Surrogate-model predictions

Task: estimate the ML-predicted DFT-HSE06 result for a nearest-neighbor Cl_O–Fe_Zr pair in baddeleyite (zirconium oxide) (remark: shallow levels aren't counted).
Answer: (2+/1+) defect level above the top of the valence band 0.69 eV

Q: What does ML-DFT-HSE06 give for La on Hf's site next to interstitial Cu in HfO2 [Pca21] (remark: shallow levels aren't counted)?
A: The (1+/0) defect level above the top of the valence band is 2.45 eV.

Q: What does ML-predicted DFT-HSE06 give for Mg on Zn's site next to interstitial Zn in zinc-blende ZnSe [F-43m] (remark: shallow levels aren't counted)?
A: The (2+/0) defect level above the top of the valence band is 2.03 eV.

Q: What does ML-predicted DFT-HSE06 give for B on Mg's site next to Se on O's site in MgO [Fm-3m] (remark: shallow levels aren't counted)?
A: The (1+/0) defect level above the top of the valence band is 5.71 eV.

Q: What does estimated DFT-HSE06 give for a nearest-neighbor W_Al–v_Al pair in aluminium nitride (AlN) (remark: shallow levels aren't counted)?
A: The (1+/0) defect level above the top of the valence band is 1.87 eV.

Task: estimate the ML-predicted DFT-HSE06 result for Fe on Si's site next to Ge on Si's site in beta-Si3N4 [P63/m] (remark: shallow levels aren't counted).
Answer: (1+/0) defect level above the top of the valence band 0.27 eV

Q: What does estimated DFT-HSE06 give for a nearest-neighbor Ca_Ti–Mn_i pair in rutile (titania) (remark: shallow levels aren't counted)?
A: The (2+/1+) defect level above the top of the valence band is 1.31 eV.

Task: estimate the ML-DFT-HSE06 result for a nearest-neighbor Bi_C–Ge_C pair in cubic diamond (carbon) (remark: shallow levels aren't counted).
Answer: (1+/0) defect level above the top of the valence band 3.21 eV

Q: What does ML-predicted DFT-HSE06 give for a nearest-neighbor Ba_Ga–Ga_As pair in gallium(III) arsenide (GaAs) (remark: shallow levels aren't counted)?
A: The (1+/0) defect level above the top of the valence band is 0.38 eV.

Q: What does ML-predicted DFT-HSE06 give for a nearest-neighbor S_O–Sn_In pair in bixbyite indium sesquioxide (remark: shallow levels aren't counted)?
A: The (5+/3+) defect level above the top of the valence band is 0.52 eV.

Q: What does estimated DFT-HSE06 give for a nearest-neighbor P_O–Mn_i pair in cuprite (dicopper oxide) (remark: shallow levels aren't counted)?
A: The (2+/1+) defect level above the top of the valence band is 0.17 eV.

Task: estimate the estimated DFT-HSE06 result for a nearest-neighbor Cl_O–O_i pair in cubic yttrium(III) oxide (remark: shallow levels aren't counted).
Answer: (3+/1+) defect level above the top of the valence band 0.52 eV

Task: estimate the surrogate DFT-HSE06 result for Se on Si's site next to interstitial Cr in diamond cubic Si [Fd-3m] (remark: shallow levels aren't counted).
Answer: (1+/0) defect level above the top of the valence band 1.03 eV

Task: estimate the estimated DFT-HSE06 result for a nearest-neighbor Br_Ge–Sn_Ge pair in germanium (Ge) (remark: shallow levels aren't counted).
Answer: (1+/0) defect level above the top of the valence band 0.67 eV

Task: estimate the ML-estimated DFT-HSE06 result for Cl on O's site next to Mo on Al's site in α-Al2O3 [R-3c] (remark: shallow levels aren't counted).
Answer: (4+/3+) defect level above the top of the valence band 1.25 eV

Q: What does ML-estimated DFT-HSE06 give for a nearest-neighbor N_O–Ni_i pair in zircon-type ZrSiO4 (remark: shallow levels aren't counted)?
A: The (2+/1+) defect level above the top of the valence band is 1.75 eV.

Task: estimate the surrogate DFT-HSE06 result for a nearest-neighbor Mg_Hf–v_Hf pair in hafnium zirconate (HfZrO4) [Pc, monoclinic] (an ordered alloy) (remark: shallow levels aren't counted).
Answer: (1−/2−) defect level above the top of the valence band 1.54 eV

Task: estimate the estimated DFT-HSE06 result for a nearest-neighbor Mg_Ga–N_O pair in indium gallium zinc oxide (InGaZnO4) [P2/m, monoclinic] (an ordered alloy) (remark: shallow levels aren't counted).
Answer: (3+/1−) defect level above the top of the valence band 1.57 eV

Q: What does ML-predicted DFT-HSE06 give for a nearest-neighbor Ag_C–F_C pair in 4H-carborundum (remark: shallow levels aren't counted)?
A: The (1−/2−) defect level above the top of the valence band is 2.46 eV.

Task: estimate the ML-predicted DFT-HSE06 result for Fe on B's site next to a vacancy of N in h-BN [P63/mmc] (remark: shallow levels aren't counted).
Answer: (0/1−) defect level above the top of the valence band 3.8 eV

Task: estimate the estimated DFT-HSE06 result for B on Ga's site next to interstitial C in wurtzite GaN [P63mc] (remark: shallow levels aren't counted).
Answer: (2+/1+) defect level above the top of the valence band 1.5 eV

Q: What does ML-predicted DFT-HSE06 give for Be on Zn's site next to interstitial Ni in wurtzite ZnO [P63mc] (remark: shallow levels aren't counted)?
A: The (1+/0) defect level above the top of the valence band is 2.33 eV.

Task: estimate the ML-DFT-HSE06 result for a nearest-neighbor Al_Zn–In_Zn pair in zinc telluride (ZnTe) (remark: shallow levels aren't counted).
Answer: (2+/0) defect level above the top of the valence band 2.24 eV

Task: estimate the estimated DFT-HSE06 result for a nearest-neighbor Sn_Si–Be_i pair in low quartz (silicon dioxide) (remark: shallow levels aren't counted).
Answer: (2+/1+) defect level above the top of the valence band 3.23 eV

Q: What does ML-DFT-HSE06 give for a nearest-neighbor In_Ge–v_O pair in alpha-quartz germanium oxide (remark: shallow levels aren't counted)?
A: The (1+/1−) defect level above the top of the valence band is 3.33 eV.

Q: What does ML-predicted DFT-HSE06 give for K on Sc's site next to interstitial Cu in cubic Sc2O3 [Ia-3] (remark: shallow levels aren't counted)?
A: The (0/1−) defect level above the top of the valence band is 2.91 eV.

Q: What does ML-estimated DFT-HSE06 give for a nearest-neighbor In_Ca–Li_i pair in calcium difluoride (CaF2) [Fm-3m, cubic] (remark: shallow levels aren't counted)?
A: The (2+/0) defect level above the top of the valence band is 7.05 eV.

Q: What does ML-predicted DFT-HSE06 give for a nearest-neighbor C_O–Mo_Al pair in rhombohedral lanthanum aluminum oxide [R-3c, rhombohedral] (remark: shallow levels aren't counted)?
A: The (2+/1+) defect level above the top of the valence band is 2.45 eV.

Q: What does estimated DFT-HSE06 give for a nearest-neighbor Cr_i–N_i pair in ceria (cerium(IV) oxide) (remark: shallow levels aren't counted)?
A: The (5+/4+) defect level above the top of the valence band is 1.35 eV.

Q: What does ML-estimated DFT-HSE06 give for Ga on P's site next to a vacancy of In in zinc-blende InP [F-43m] (remark: shallow levels aren't counted)?
A: The (3+/2+) defect level above the top of the valence band is 0.07 eV.

Task: estimate the ML-predicted DFT-HSE06 result for P on Te's site next to interstitial Fe in zinc-blende CdTe [F-43m] (remark: shallow levels aren't counted).
Answer: (1+/0) defect level above the top of the valence band 0.81 eV

Q: What does ML-DFT-HSE06 give for a nearest-neighbor Ge_Si–N_O pair in hafnium orthosilicate (HfSiO4) [I41/amd, tetragonal] (remark: shallow levels aren't counted)?
A: The (2+/1+) defect level above the top of the valence band is 1.2 eV.